Surrogate-model predictions

diamond-cubic Ge [Fd-3m], Ti_Ge-H_i complex by ML-predicted HSE06 → binding energy for E_F pinned at the conduction band's bottom 0.51 eV
zinc-blende ZnS, Pd atom at an interstitial site in the +3 charge state by ML-predicted r2SCAN → energy barrier for diffusion (excluding formation) 0.8 eV
NiSi2 [Fm-3m], P substituting Ni and migrating via a Ni vacancy, fluorite-type by ML-r2SCAN → migration barrier 2.6 eV
alpha-Al2O3 [R-3c], As on the Al sublattice paired with the Y-on-Al substitution at nearest-neighbour distance by ML-predicted HSE06 → binding energy for As_Al(0) + Y_Al(0) → As_Al–Y_Al(0) 0.22 eV
bixbyite In2O3, Mg-on-In substitution adjacent to the Y_In substitutional defect by ML-HSE06 (remark: shallow levels aren't counted) → transition level above valence band (+1/0) 0.47 eV
C [Fd-3m], Mn_C–V_C pair carrying total charge -1, diamond-cubic by surrogate HSE06 → migration barrier 7.94 eV
zinc-blende SiGe [F-43m], nearest-neighbor pair of a Fe interstitial and C replacing a Ge atom, an ordered alloy by ML-predicted HSE06 → binding energy (positive if they attract) (C_Ge(0) + Fe_i(0) → C_Ge–Fe_i(0)) 0.06 eV
α-quartz SiO2, one Cu atom in an interstitial position directly beside the As-on-Si substitution by ML-estimated HSE06 → binding energy (attraction positive) for As_Si(+1) + Cu_i(+2) → As_Si–Cu_i(+3) -2.2 eV
wurtzite AlN [P63mc], iron replacing an aluminum atom paired with an extra, interstitial cobalt atom by ML-HSE06 (remark: shallow levels aren't counted) → +1/0 level relative to the VBM 2.6 eV
fluorite CaF2, Pt(i)^0 by surrogate HSE06 → migration barrier 1.29 eV
Y3Al5O12, Br interstitial carrying total charge +3, garnet by surrogate r2SCAN → kinetic barrier to long-range diffusion 1.56 eV
zinc-blende GaAs [F-43m], interstitial N atom paired with Si substituting for Ga at nearest-neighbour distance by ML-HSE06 → pair binding energy (Si_Ga(+1) + N_i(0) → Si_Ga–N_i(+1)) 0.39 eV